Estimates for ideal, clean interfaces

* Pt3Ge(211)/MnIr(112) interface: ML-r2SCAN+rVV10 ideal work of separation (W_sep) 4 J m-2
* Pt(111)/FeB-structured ZrSi(210) stack: ML-r2SCAN+rVV10 (remark: this method has passed no lab check, and failed one on pairs that react) separation work 4.7 J m-2